Surrogate-model predictions

YPt2(110) grown on potassium chloride (110) / surrogate r2SCAN+rVV10 (remark: this method failed a lab check: work of separation) / W_sep 0.58 J/m2